1. Li6AlInSi2S10 (P2): ML-DFT (r2SCAN) ΔEf -1.25 eV/atom
2. monoclinic CaGa₄O₇(201̄)/rhombohedral NaBiO₃(0001) heterointerface: ML-r²SCAN+rVV10 with HSE06 band edges band offset VBM(CaGa₄O₇) − VBM(NaBiO₃) 1.11 eV
3. ZrN(100)/single-layer GeS contact: ML-r²SCAN+rVV10 rigid work of separation 1.36 J m⁻²
4. Sn2ZrO6 (Pbcn), (001) surface: ML-DFT (r2SCAN) surface energy 1.53 J m⁻²
5. TiRe/GaN(101̄0) interface: ML-DFT (r2SCAN) interfacial energy 0.98 J m⁻²
6. cobalt magnesium aluminum oxide CoMgAlO₄ (No. 91): ML-hybrid DFT (HSE06) ε∞ 3.74
7. tetragonal TaO₂(100)/cubic PbS(110) interface: ML-r²SCAN+rVV10 (remark: this method failed a lab check) separation work 0.73 J m⁻²
8. a-As–Sb–S (44 at.% As, 24 at.% Sb and 32 at.% S): ML-r²SCAN+rVV10 (remark: a learned potential made the glass) Young's modulus of elasticity 23.1 GPa
9. Cu2BeSiTe4 (I-4): ML-DFT (r2SCAN) electronic dielectric permittivity εel (r2SCAN meta-GGA) 10.7
10. RbBaHf₃Zr₃N₉ (No. 5), for T = 300 K: ML-DFT (r2SCAN) isotopically pure lattice thermal conductivity 6.0 W m-1 K-1
11. a-Ga–Si–Te (15 at.% Ga, 6 at.% Si and 79 at.% Te): ML-hybrid DFT (HSE06) (remark: a learned potential made the glass) predicted E_gap (excl. tail states) 1.31 eV
12. Rb₂Li₂ZnMgS₄ (No. 2): ML-hybrid DFT (HSE06) predicted bandgap energy 4.11 eV
13. Ge (No. 166), dilute limit of Pt doping: ML-r²SCAN+rVV10 solution energy referenced to the solute's elemental chemical potential 0.07 eV
14. Ni₂Si/ZnO(101̄0) interface: ML-DFT (r2SCAN) interfacial energy 1.23 J m⁻²
15. C₁₅H₁₆N₄O (No. 2): ML-r²SCAN, without spin-orbit coupling, over all directions CBM effective mass 6.6 m_e
16. Zr-Ta-Nb-Fe compound Zr₃Ta₂Nb₁₁Fe₁₆ (No. 146): ML-DFT (r2SCAN) predicted bandgap energy 0.00 eV
17. Mn-Co-Ni-Pt compound Mn₃₀Co₃Ni₂Pt₅ (No. 115): ML-DFT (r2SCAN) bulk modulus B 113 GPa
18. amorphous Fe70Si30 oxide: ML-r²SCAN with HSE06's shift (remark: a learned potential made the glass; this method failed a lab check) predicted Tauc gap 4.16 eV
19. Sr-Al-Au compound SrAlAu (No. 62): ML-r²SCAN, from the Fermi surface mean free-carrier plasma frequency ωpl 3.38 eV
20. Fe–Si–B metallic glass (72 at.% Fe, 16 at.% Si and 12 at.% B): ML-DFT (r2SCAN) (remark: a learned potential made the glass) density 6.92 g/cc
21. silver zirconium telluride Ag₄ZrTe₄ (No. 10): ML-r²SCAN+rVV10 bulk modulus B 40.7 GPa
22. amorphous SiO₂/HfO₂ with a mixed-oxide dipole layer (50% Ge, 50% Tb): ML-DFT (r2SCAN) (remark: a learned potential made the glass; this method failed a lab check; the HfO2 is largely crystalline) threshold voltage shift -0.209 V
23. tetragonal BaNb₇O₉(001)/cubic Ge(100) interface: ML-r²SCAN+rVV10 (remark: this method failed a lab check) separation work 1.17 J m⁻²
24. V2MoMnSi (R3m): ML-r²SCAN, quasi-harmonic to first order mean linear thermal expansion coefficient at 300 K from r2SCAN 7.8 ppm/K
25. Nb-Ta-Zn compound NbTaZn₄ (No. 47): ML-DFT (r2SCAN) bulk modulus B 154 GPa
26. strontium aluminum titanium oxide Sr₂Al₂TiO₇ (No. 113): ML-DFT (r2SCAN) CBM effective mass 3.8 m_e
27. Ge₄Ru₃Sc (No. 47): ML-DFT (r2SCAN) modulus of rigidity (G) 65 GPa
28. cubic InAs(110)/antiperovskite Sr₃BiN(110) heterointerface: ML-r²SCAN+rVV10 with HSE06 band edges band offset VBM(InAs) − VBM(Sr₃BiN) -0.75 eV
29. BiYO3/LaInO3 on La0.5Bi0.5LuO3(001): an ML model of a dielectric-dependent hybrid+SOC (remark: this method failed a lab check) band offset CBM(LaInO₃) − CBM(BiYO₃) 0.36 eV
30. amorphous Ga51Ba28Ca21 oxynitride with 47% N: ML-r²SCAN+rVV10 (remark: a learned potential made the glass) density 4.94 g/cc
31. P6/mmm YGa2(11-20) on R-3m NaRhO2(10-14): ML-r²SCAN+rVV10 with HSE06 band edges (remark: this method failed a lab check) Schottky barrier to the conduction band 1.80 eV
32. amorphous La75Nb15Si10 oxide: ML-r²SCAN+rVV10 (remark: a learned potential made the glass) density 5.81 g/cc